At the ML-r²SCAN level, Li3La2Nd4H3O9 in P321 shows a compression modulus of 114 GPa.